crystal	symmetry	theory	remark	result
H3Ir16C10NO4	P-1	ML-r2SCAN+rVV10	-	B0 190 GPa
AuSn5Se4(001) slab	I4/mmm	an ML model of the study of adsorption in HSE06 (starting from r2SCAN+rVV10's structures)	-	HSE06 adsorption energy of CO -0.05 eV
LiTaHg2	P-3m1	ML-r²SCAN	-	modulus of rigidity (G) 23.4 GPa
AuAl2 (111)–single-layer GaTe interface	-	ML-r2SCAN+rVV10	-	work of separation without relaxation 0.44 J/m2
Pm-3m CsCl(110) on P42/mcm AgTaF6(102)	-	ML-r2SCAN+rVV10 with HSE06 band edges	-	valence band offset of CsCl with respect to AgTaF6 0.30 eV
LiTaSCl4	P4/nmm	ML-r2SCANh	-	static dielectric constant 5.91
melt-quenched amorphous Ga0.14Ge0.17Sb0.4Te0.29	-	ML-r2SCAN+rVV10	a learned potential made the glass	gravimetric density 5.75 g/cm³
LiPrSn2S5	P1	ML-r2SCAN+rVV10	-	isotope-pure κph at T = 300 K, averaged over directions (BTE, r2SCAN) 1.14 W/m·K